Machine-learning estimates, not calculations

With ML-r2SCAN, we obtain for Si hopping via vacancies in ZrO2 (space group P21/c) (monoclinic, on O's site, paired with a vacancy of O, charge 0) an activation energy for migration of 2.59 eV.
Calculations on interstitial Bi atoms with charge +1 in zinc-blende GaAs with ML-estimated r2SCAN yield a migration barrier of 1.14 eV.
Calculations on the Br interstitial in charge state -1 in CaF2 (space group Fm-3m) (fluorite-type) with surrogate r2SCAN yield a diffusion barrier of 1.34 eV.
Calculations on the -1 state of interstitial B in GaSb (space group F-43m) (zinc-blende) with ML-HSE06 yield a migration barrier of 0.86 eV.
Calculations on Sb_Co bound to a nearest-neighbour Co vacancy in hcp Co with ML-estimated r2SCAN yield a hopping barrier for long-range diffusion of 0.9 eV.
With ML-r2SCAN, we obtain for interstitial Br atoms [-1] in GaP (zinc-blende) a migration barrier of 0.92 eV.
Calculations on O-site I with an adjacent O vacancy [+1] in MgO (rock-salt) with ML-predicted r2SCAN yield a long-range migration barrier of 4.72 eV.
Calculations on Zn on the C site paired with a C vacancy in charge state +2 in SiC (3C) with ML-r2SCAN yield a diffusion barrier of 5.34 eV.
With surrogate r2SCAN, we obtain for interstitial aluminum diffusion in MoS2 (space group P63/mmc) (bulk 2H, charge +3) a migration barrier of 1.25 eV.
With estimated r2SCAN, we obtain for interstitial Sc diffusion in InP (space group F-43m) (zinc-blende, charge +3) a migration barrier of 1.59 eV.
Calculations on the interstitial As atom with charge +5 in InGaZnO4 (space group P2/m) (ordered crystalline) with ML-HSE06 yield a migration energy of 1.92 eV.
Calculations on migration of interstitial scandium in InGaAs2 (space group P-4m2) (ordered zinc-blende, charge +3) with ML-predicted HSE06 yield a migration barrier of 1.33 eV.
Calculations on In migration by the interstitial mechanism in GeO2 (space group P42/mnm) (rutile, charge +3) with estimated HSE06 yield a migration barrier of 0.57 eV.
With ML-r2SCAN, we obtain for tantalum hopping via vacancies in ZnTe (space group F-43m) (zinc-blende, on Zn's site, paired with a vacancy of Zn, charge +1) a migration enthalpy of 1.6 eV.
With ML-estimated r2SCAN, we obtain for Co_i, q = +2 in orthorhombic YF3 a migration enthalpy of 1.74 eV.
With estimated HSE06, we obtain for cobalt migration by the interstitial mechanism in AlAs (space group F-43m) (zinc-blende, charge 0) a rate-limiting migration barrier of 0.41 eV.